Ba2SmO3F (P4/nmm, #129) | ML-r2SCAN meta-GGA | average electron effective mass 0.6 mₑ
bcc W, isolated Ge solute atom | ML-r2SCAN meta-GGA | heat of solution with respect to the pure elemental solute 1.2 eV